Formula & Space group & Case & Method & Workfunction [eV] \\
\hline
Tb2SbN & P4/nmm & (103) surface & ML-r2SCAN+rVV10 & 3.50 \\
CNb3(001) & Pmma & - & ML-r2SCAN meta-GGA & 3.98 \\